Estimates, from a fitted model

# ML-estimated elastic stiffness constant C11 [GPa]; ML-estimated hardness [GPa]; ML-estimated average atomic volume [Å³]; ML-estimated modulus of elasticity [GPa]; ML-estimated α_L [10⁻⁶/K]
Al0.8Co5.72Ni0.6W0.88 | 308 5.3 11.5 273 10.7
RbSrF3 | 87 0.87 20 55 22.0
LiSrF3 | 132 1.51 11.7 111 26.3
K3ScBr6 | 28.8 0.59 34 19.3 31.9
tetragonal Ti4ZnRh3 (space group No. 123) | 238 4.56 14.9 163 10.4
K0.1Rb0.9CdF3 | 109 1.40 17.0 63 14.5
cubic CaNa0.02Li0.98F3 (space group No. 221) | 133 1.56 11.2 104 24.9
CsNaMoO4 | 54 2.16 19.2 35.4 28.0